Machine-learning estimates, not calculations

Mn substituting for Al next to the Al vacancy in wurtzite AlN was studied in estimated HSE06, where its binding energy of the neutral pair equals 0.72 eV.